A fitted model's guesses for materials that may not exist

Calculations on a neutral Si vacancy in cobalt(II) orthosilicate (Co2SiO4) (Fd-3m) (Si-rich) with ML-r2SCAN+U yield a formation energy of 10.47 eV.
Calculations on a neutral O vacancy in Ba2PtO4 (I4/mmm) (O-rich) with ML-r²SCAN yield a formation energy of 1.84 eV.
With ML-r²SCAN, we obtain for a neutral Pt vacancy in VPtSi (Pnma) (Pt-rich) a formation energy of 2.62 eV.
Calculations on a neutral O vacancy in C14H20N2NaO2Ge (Cc) (O-rich) with ML-r2SCAN+rVV10 yield a formation energy of 2.88 eV.
With ML-r²SCAN, we obtain for a neutral Ir vacancy in Ti9Be4Si7Sn4Ir17 (P-3m1) (Ir-rich) a formation energy of 0.64 eV.
Calculations on a neutral I vacancy in cuprous iodide (CuI) (P4_2/ncm) (I-rich) with ML-r2SCAN+rVV10 yield a formation energy of 2.67 eV.
With ML-r²SCAN, we obtain for a neutral S vacancy in K2Re3S6 (C2/c) (S-rich) a formation energy of 2.97 eV.
With ML-r²SCAN, we obtain for a neutral Sc vacancy in Sc5TiIr6 (Immm) (Sc-rich) a formation energy of 3.13 eV.
With ML-r²SCAN, we obtain for a neutral O vacancy in KAg3GaW3O12 (R-3) (O-rich) a formation energy of 3.98 eV.
With ML-r²SCAN, we obtain for a neutral N vacancy in BeGaAlGeN4 (I-4) (N-rich) a formation energy of 4.38 eV.
With ML-r²SCAN, we obtain for a neutral Ru vacancy in ZrRu2 (Fd-3m) (Ru-rich) a formation energy of 2.13 eV.
With ML-r²SCAN, we obtain for a neutral O vacancy in Pt3Sc4SiO14 (R-3m) (O-rich) a formation energy of 2.62 eV.
Calculations on a neutral N vacancy in Ba2ZnN (Pnma) (N-rich) with ML-r²SCAN yield a formation energy of 1.42 eV.
Calculations on a neutral Y vacancy in Y3V6FeNi10B6 (P3m1) (Y-rich) with ML-r²SCAN yield a formation energy of 3.38 eV.
Calculations on a neutral O vacancy in Zn5OSe4 (I-4m2) (O-rich) with ML-r²SCAN yield a formation energy of 3.75 eV.
With ML-r²SCAN, we obtain for a neutral Cu vacancy in copper(II) metavanadate (CuV2O6) (P2_1/c) (Cu-rich) a formation energy of 3.53 eV.
Calculations on a neutral Ni vacancy in NiCu7 (Fm-3m) (Ni-rich) with ML-r²SCAN yield a formation energy of 1.19 eV.
With ML-r²SCAN, we obtain for a neutral S vacancy in ordered Cu3Ta0.5Nb0.5S4 (P-4m2) (S-rich) a formation energy of 4.12 eV.
With ML-r²SCAN, we obtain for a neutral Y vacancy in YAg3Se3 (R-3) (Y-rich) a formation energy of 7.28 eV.
With ML-r²SCAN, we obtain for a neutral O vacancy in Mo2SiO5 (C2/m) (O-rich) a formation energy of 5.03 eV.
With ML-r²SCAN, we obtain for a neutral Si vacancy in CaNi4Si6 (I-42m) (Si-rich) a formation energy of 0.32 eV.
With ML-r²SCAN, we obtain for a neutral C vacancy in TiNb2C2 (Fddd) (C-rich) a formation energy of 2.21 eV.
With ML-r2SCAN+U, we obtain for a neutral O vacancy in BeMn8SiB10O24Te2 (P-4) (O-rich) a formation energy of 5.83 eV.
Calculations on a neutral S vacancy in TbAsS (Pnma) (S-rich) with ML-r²SCAN yield a formation energy of 4.04 eV.
Calculations on a neutral O vacancy in LaPO4 (I41/a) (O-rich) with ML-HSE yield a formation energy of 4.96 eV.
With ML-r²SCAN, we obtain for a neutral Al vacancy in Tm2Mn2Al2In2SiO13 (P2_1) (Al-rich) a formation energy of 8.48 eV.
With ML-r²SCAN, we obtain for a neutral Ca vacancy in CaCu3Ru4O12 (Im-3) (Ca-rich) a formation energy of 5.93 eV.
Calculations on a neutral O vacancy in CoTa2O7 (I-4m2) (O-rich) with ML-r²SCAN yield a formation energy of 0.58 eV.
Calculations on a neutral Si vacancy in Mo2SiSe4S2 (P-3m1) (Si-rich) with ML-r2SCAN+rVV10 yield a formation energy of 3.40 eV.
With ML-r²SCAN, we obtain for a neutral As vacancy in LaIrAs2 (Cmcm) (As-rich) a formation energy of 1.49 eV.
With ML-r²SCAN, we obtain for a neutral Ca vacancy in CaB2C2 (P4/mbm) (Ca-rich) a formation energy of 4.41 eV.
Calculations on a neutral In vacancy in Pr3InC (Pm-3m) (In-rich) with ML-r²SCAN yield a formation energy of 2.98 eV.